Crystal, Method, Remark, Result
tetragonal MgH2(100) with a trigonal BaZnO2(10-10) overlayer, ML-r2SCAN+rVV10 with HSE06 band edges, -, valence band step from MgH2 to BaZnO2 0.40 eV
I41/amd HfSiO4(100) on Pmc21 ScAlN2(100) [wurtzite (11-20)], ML-r2SCAN+rVV10 with HSE06 band edges, -, valence band step from ScAlN2 to HfSiO4 -2.75 eV
rhombohedral SrZrN2(10-14) with a cubic CdSe(110) overlayer, ML-r2SCAN+rVV10 with HSE06 band edges, -, valence band step from SrZrN2 to CdSe -0.75 eV
Pnma CaTiO3(100) on R-3m KPrS2(10-14), ML-r2SCAN+rVV10 with HSE06 band edges, 4f levels left out, valence band step from KPrS2 to CaTiO3 -2.00 eV
rhombohedral RbLaO2(10-14) with a cubic CdS(110) overlayer, ML-r2SCAN+rVV10 with HSE06 band edges, -, valence band step from RbLaO2 to CdS -0.02 eV
tetragonal SrTiN2(001) with an orthorhombic Sc2Te3(001) overlayer, ML-r2SCAN+rVV10 with HSE06 band edges, -, valence band step from SrTiN2 to Sc2Te3 0.75 eV
F-43m CdS(110) on Pnma GeS(100), ML-r2SCAN+rVV10 with HSE06 band edges, -, valence band step from GeS to CdS -1.23 eV
"cubic SrTe(100) with a cubic AlAs(110) overlayer, coincidence cell 2", ML-r2SCAN+rVV10 with HSE06 band edges, -, valence band step from SrTe to AlAs -0.22 eV
Fd-3m C(110) on C2/m MnPS3(001), ML-r2SCAN+rVV10 with HSE06 band edges, -, valence band step from MnPS3 to C 0.01 eV
tetragonal AlInAs2(100) [zincblende (110)] with a tetragonal Ba2CaWO6(112) overlayer, ML-r2SCAN+rVV10 with HSE06 band edges, -, valence band step from AlInAs2 to Ba2CaWO6 -3.25 eV
tetragonal ZnAl2Se4(100) with a cubic KTaO3(110) overlayer, ML-r2SCAN+rVV10 with HSE06 band edges, -, valence band step from ZnAl2Se4 to KTaO3 -1.00 eV
rhombohedral RbHoSe2(0001) with a rhombohedral YI3(0001) overlayer, ML-r2SCAN+rVV10 with HSE06 band edges, 4f levels left out, valence band step from RbHoSe2 to YI3 -3.03 eV